crystal & symmetry & theory & distance to the next valence band of its spin [eV] \\
\hline
Ca4LaIr2O10 & Cmc21 & ML-r²SCAN & 0.003 \\
LaMnInSe3 & Pnma & ML-r²SCAN+rVV10 & 0.016 \\
MoO7P2 & P-1 & ML-r²SCAN+U & 0.029 \\
F6MnRbRh & Imma & ML-r²SCAN+U & 0.159 \\
BaNpO6Pd & P312 & ML-r²SCAN & 0.203 \\
MnCuP4O12 & C2/c & ML-r²SCAN & 0.003 \\
AlCoCsF6 & I4/mmm & ML-r²SCAN+U & 0.021 \\
AlFeO12Os2Sr4 & Fm-3m & ML-r²SCAN & 0.196 \\
CoO6Ra2U & Fm-3m & ML-r²SCAN+U & 0.017 \\
Mg5MnSe6 & C2/m & ML-r²SCAN+U & 0.016 \\
Cs4MnO29P8U3 & Cm & ML-r²SCAN+U & 0.074 \\
O14H8MnS8 & C2/c & ML-r²SCAN+rVV10 & 0.013 \\
murdochite-type Mg6MnO8 & - & ML-r²SCAN & 0.004 \\
Cr3O14V4 & P2_1/c & ML-r²SCAN+U & 0.005 \\
SrCaCrF7 & Pnma & ML-r²SCAN+U & 0.000 \\
FeLa2O16Pb4SnY2 & Pnma & ML-r²SCAN & 0.008 \\